Estimated by a model fitted to DFT

P-6m2 TaN (10-11)/P4_2/mnm CrO2 (100) junction
functional: estimated r²SCAN+rVV10
work of separation: 3.87 J/m²

P6/mmm YB2(10-11) on Cmcm BaZnOS(010)
functional: estimated r²SCAN+rVV10
remark: this method failed a lab check: work of separation
work of separation: 0.89 J/m²

film of Cu3Au (111) on HfC (001)
functional: estimated r²SCAN+rVV10
remark: this method has passed no lab check, and failed one on pairs that react
work of separation: 2.34 J/m²

I-42m V3S (110)/Fd-3m ScNi2 (100) junction
functional: estimated r²SCAN+rVV10
work of separation: 3.07 J/m²

Fm-3m ZrC (100)/C2/c BiO2 (11-1) junction
functional: estimated r²SCAN+rVV10
remark: this method failed a lab check: work of separation
work of separation: 3.15 J/m²

P-6m2 NbN (10-10)/I4/mmm SrGa4 (112) junction
functional: estimated r²SCAN+rVV10
work of separation: 1.45 J/m²

R-3m TlBiS2 (01-12)/F-43m AlAs (100) junction
functional: estimated r²SCAN+rVV10
work of separation: 1.2 J/m²

Cmc2_1 Ag2GeS3 (100)/Fddd RuGa2 (111) junction
functional: estimated r²SCAN+rVV10
work of separation: 1.11 J/m²

F-43m NiMnSb (111)/Pm-3m LaPb3 (111) junction
functional: estimated r²SCAN+rVV10
work of separation: 1.96 J/m²

Pnma NiGe(101) on R-3m KLuS2(10-14)
functional: estimated r²SCAN+rVV10
remark: this method failed a lab check: work of separation
work of separation: 1.01 J/m²

P6/mmm HfB2 (10-11)/P2_12_12_1 BaGeO3 (001) junction
functional: estimated r²SCAN+rVV10
remark: this method failed a lab check: work of separation
work of separation: 1.25 J/m²

Pm-3m ScPt (110)/Cmcm TlI (111) junction
functional: estimated r²SCAN+rVV10
remark: this method failed a lab check: work of separation
work of separation: 0.76 J/m²

P6/mmm NbB2 (11-20)/P6_3/mmc NiSb (0001) junction
functional: estimated r²SCAN+rVV10
work of separation: 3.8 J/m²

Cmcm YGe (001)/Fd-3m Si (100) junction
functional: estimated r²SCAN+rVV10
remark: this method failed a lab check: work of separation
work of separation: 1.85 J/m²

I4/mcm SrS2(001) on Pm-3m KZnF3(100)
functional: estimated r²SCAN+rVV10
work of separation: 0.99 J/m²

film of Ir (001) on V2C (111)
functional: estimated r²SCAN+rVV10
remark: this method has passed no lab check, and failed one on pairs that react
work of separation: 5.18 J/m²

P6_3/mmc Mg (10-10)/Pmn2_1 Cu3PSe4 (110) junction
functional: estimated r²SCAN+rVV10
remark: this method failed a lab check: work of separation
work of separation: 1.15 J/m²

Pm-3m CoGa(110) on P-6m2 WC(11-20)
functional: estimated r²SCAN+rVV10
work of separation: 3.89 J/m²

P6_3mc AlN (10-10)/Pnma BaH2 (001) junction
functional: estimated r²SCAN+rVV10
work of separation: 1.28 J/m²

P4/nmm BiOCl (001)/P-3m1 Mg3Sb2 (0001) junction
functional: estimated r²SCAN+rVV10
work of separation: 0.49 J/m²

Im-3m Cr (110)/I4/mmm Gd2BiO2 (001) junction
functional: estimated r²SCAN+rVV10
work of separation: 2.73 J/m²

Pm-3m NdZn (110)/Pm-3m SrTiO3 (100) junction
functional: estimated r²SCAN+rVV10
remark: this method failed a lab check: work of separation
work of separation: 1.96 J/m²

Pm-3n V3Si (100)/I4/mmm CsAuCl3 (001) junction
functional: estimated r²SCAN+rVV10
remark: this method failed a lab check: work of separation
work of separation: 0.9 J/m²

film of Al (001) on B-terminated ScB2 (0001)
functional: estimated r²SCAN+rVV10
remark: this method has passed no lab check, and failed one on pairs that react
work of separation: 3.94 J/m²

Pm-3m TiIr3(111) on R-3m NiCl2(0001)
functional: estimated r²SCAN+rVV10
remark: this method failed a lab check: work of separation
work of separation: 0.45 J/m²

P6_3/mmc WB2 (10-12)/Fm-3m NdSe (100) junction
functional: estimated r²SCAN+rVV10
work of separation: 2.1 J/m²

Fm-3m Au (111)/P6_3/mmc RhTe (10-11) junction
functional: estimated r²SCAN+rVV10
work of separation: 1.86 J/m²

Pm-3m HfRu (100)/C2/m Ni3Sn4 (100) junction
functional: estimated r²SCAN+rVV10
work of separation: 4.13 J/m²

Pnma NiGe (001)/P4/mmm TiAl (110) junction
functional: estimated r²SCAN+rVV10
work of separation: 2.83 J/m²

Pm-3m RuAl (111)/Fm-3m K2SiF6 (111) junction
functional: estimated r²SCAN+rVV10
remark: this method failed a lab check: work of separation
work of separation: 0.29 J/m²

Cmcm FeAl6 (100)/P2_13 CoSi (110) junction
functional: estimated r²SCAN+rVV10
work of separation: 2.98 J/m²

P6/mmm ThIr5(0001) on P42/mnm IrO2(101)
functional: estimated r²SCAN+rVV10
work of separation: 3.96 J/m²